Crystal; Theory; Remark; Electron barrier [eV]
amorphous Al0.9Sn0.1O1.13Sb0.28 on GaN; ML-r2SCAN with hybrid band edges; "a learned potential made the glass; this method failed a lab check"; 1.26